Predictions of a model fitted to DFT:

Q: What does ML-r²SCAN+rVV10 with HSE06 band edges give for La₃TaO₇(001) contacted by Ag(100) (remark: this method failed a lab check)?
A: The n-type barrier height is 2.04 eV.